compound & space group & functional & onset of direct absorption at 1 per μm [eV] \\
\hline
orthorhombic Ca3Cd2SeCl12 & Pmc21 & ML-r2SCAN shifted to the HSE06 gap + SOC & 3.24 \\
orthorhombic Y2HfS5 & Cmcm & ML-r2SCAN shifted to the HSE06 gap & 3.12 \\
monoclinic RbPb2V5O15 & Pc & ML-r2SCAN shifted to the HSE06 gap & 3.84 \\
triclinic NaLiMg2V2F12 & P-1 & ML-r2SCAN+U shifted to the HSE06 gap & 4.88 \\
Ca2CoO3Br & P4/nmm & ML-r2SCAN+U+rVV10 shifted to the HSE06 gap & 2.91 \\
La2MgZrTe6 & R-3 & ML-r2SCAN shifted to the HSE06 gap & 1.45 \\
EuMnAsF & P4/nmm & ML-r2SCAN shifted to the HSE06 gap & 1.33 \\
tetragonal Cs2HgO2 & I4/mmm & ML-r2SCAN shifted to the HSE06 gap & 4.01 \\
triclinic Sr6LaU4O18 & P1 & ML-r2SCAN+U shifted to the HSE06 gap & 2.96 \\
K2SnCd2S4 & C2/m & ML-r2SCAN+rVV10 shifted to the HSE06 gap & 2.57 \\
monoclinic Na2O2 (sodium peroxide) & Cm & ML-r2SCAN shifted to the HSE06 gap & 4.40 \\
In2CrSbO8 & Cmmm & ML-r2SCAN+U shifted to the HSE06 gap & 2.09 \\